Estimates, from a fitted model

Each compound, then its ML-estimated melting point [kelvin]
BIO | 599
AsCsRb2 | 824
Se8O | 446
W7B | 2951
antimony pentafluoride (P63/mmc, no. 194) | 350
RbAlH4 | 504
Sr0.1Ca0.9F2 | 1543
dysprosium(III) selenide | 1923
S8O3 | 367
Li4Gd5 | 914
CrAg(SbS3)2 | 957
TlBr3 | 427
Cu3Se | 1119
cesium magnesium fluoride | 1124
Rb3Cu7 | 768
Rb2HgBr4 | 648
Sr2SO5 | 1566
Ni5O2 | 1393
Mg6Nd | 977
CaAg2Sn3Mo9 | 1650
SrAl5 (P6/mmm, no. 191) | 1136
K3BiBr6 | 771
InAl2 (Fd-3m, no. 227) | 697
Tl2MgSe4 | 828